(100) Rh3MgB surface (space group Pm-3m, No. 221) | ML-r²SCAN | meta-GGA (r2SCAN) adsorption energy for *S -2.68 eV
(013) Ni3Co2Ac surface (space group Pmma, No. 51) | ML-RPBE | adsorption energy of CH3 calculated with the RPBE functional 0.40 eV
CeCu3Mn4O12 (space group P-1), (010) surface | ML-RPBE | DFT (RPBE) adsorption energy for N* 1.79 eV
zinc(II) oxide (ZnO) (space group P63mc, No. 186), (21-30)-oriented surface | an ML model of the study of adsorption in HSE06+D4 (starting from r2SCAN+U's structures) | CO adsorption energy (HSE06+D4) -0.49 eV
(001) Mn11Ge8 surface (space group Pnma, No. 62) | ML-RPBE | DFT (RPBE) adsorption energy for S* -1.72 eV
(0001) Al10Ga7Mg4 surface (space group P-3, No. 147) | an ML model of the study of adsorption in HSE06+D4 (starting from r2SCAN's structures) | chlorine adsorption energy E_ads at the HSE06-D4 level -1.43 eV
InSe2S (space group P21/m), (102) surface | ML-BEEF-vdW, on RPBE's structures | adsorption energy ΔE_O calculated with the BEEF-vdW functional 1.25 eV
(0001) Ni7Lu3B2 surface (space group R-3m, No. 166) | ML-RPBE | DFT (RPBE) adsorption energy for C* 2.12 eV
(110) MgSr4O5 surface (space group I4/m, No. 87) | ML-r²SCAN | meta-GGA (r2SCAN) adsorption energy for *H 0.33 eV
Sr5Ge2Sb (space group P4/m), (120) surface | ML-RPBE | DFT (RPBE) adsorption energy for H* -0.53 eV
BiSnTe (space group P4/nmm), (101) surface | ML-RPBE | DFT (RPBE) adsorption energy for C* 4.47 eV
(0001) Ti5S3As2 surface (space group R-3m, No. 166) | ML-RPBE | adsorption energy of OH calculated with the RPBE functional -1.86 eV
(010) Bi3Co3Si4 surface (space group C2/c, No. 15) | ML-RPBE | DFT (RPBE) adsorption energy for N* 0.33 eV
(11-21) Pd2Ge surface (space group P-62m, No. 189) | ML-RPBE | adsorption energy of OH calculated with the RPBE functional 0.33 eV
(102) Cu2CoMnSe2 surface (space group Cmcm, No. 63) | an ML model of the study of adsorption in HSE06 (starting from r2SCAN's structures) | energy of oxygen adsorption with the Heyd–Scuseria–Ernzerhof (HSE06) functional 1.23 eV
(111) Co2USi2 surface (space group I4/mmm, No. 139) | ML-r²SCAN | CO adsorption energy (r2SCAN) -1.92 eV
titanium(II) oxide (TiO) (space group P-62m, No. 189), (10-11)-oriented surface | an ML model of the study of adsorption in HSE06+D4 (starting from r2SCAN+rVV10's structures) | NH3 adsorption energy (HSE06+D4) -1.29 eV
Co3Si (space group Pm-3n), (100) surface | ML-RPBE | DFT (RPBE) adsorption energy for O* -0.08 eV
tungsten hemiboride (W2B) (space group P-31m, No. 162), (11-21)-oriented surface | ML-r²SCAN | meta-GGA (r2SCAN) adsorption energy for *C 0.68 eV
Co3InO (space group Cmcm), (130) surface | ML-RPBE | DFT (RPBE) adsorption energy for O* 0.31 eV
(11-20) TaNi2Si surface (space group P63/mmc, No. 194) | ML-r²SCAN | meta-GGA (r2SCAN) adsorption energy for *N -1.73 eV
(110) Sc2CoS4 surface (space group Fd-3m, No. 227) | ML-RPBE | DFT (RPBE) adsorption energy for O* 0.66 eV
Mo5S8 (space group C2/m), (11-1) surface | an ML model of the study of adsorption in HSE06 (starting from r2SCAN's structures) | E_ads of CO (HSE06) -0.84 eV
(013) Al2MgBa6 surface (space group Immm, No. 71) | ML-RPBE | adsorption energy of OH calculated with the RPBE functional -2.03 eV